Estimates for ideal, clean interfaces

ML-r2SCAN+rVV10 predicts that R-3c Ga2O3(10-11) on Pnma Sr2Si(100) has a W_sep of 2.32 J/m². ML-r2SCAN+rVV10 gives Fm-3m NbN(100) on Fm-3m Ni(111) a W_sep of 3.05 J/m². ML-r2SCAN+rVV10 gives the cubic PdCu3(110)/rhombohedral RbLaO2(10-14) interface (remark: this method failed a lab check: work of separation) a W_sep of 1.27 J/m². ML-r2SCAN+rVV10 gives the orthorhombic Zr3AlN(001)/orthorhombic RuP2(001) interface (remark: this method failed a lab check: work of separation) a W_sep of 3.48 J/m². ML-r2SCAN+rVV10 predicts that the cubic YPt3(100)/rhombohedral Ba3Nb2O8(01-12) interface (remark: this method failed a lab check: work of separation) has a W_sep of 1.06 J/m². ML-r2SCAN+rVV10 gives Pm-3m YMg(100) on P-3c1 Mg4Ta2O9(0001) (remark: this method failed a lab check: work of separation) a W_sep of 1.22 J/m². ML-r2SCAN+rVV10 gives the tetragonal CuAl2(101)/tetragonal InBi(001) interface a W_sep of 0.85 J/m². ML-r2SCAN+rVV10 predicts that Ni(111) deposited on CuAl2-structured Mo2B(101) (remark: this method has passed no lab check, and failed one on pairs that react) has a W_sep of 4.55 J/m².